At the ML-r²SCAN+rVV10 level, InVTa<sub>2</sub> in P4/mmm, No. 123 shows a heat of formation of 0.01 eV/atom.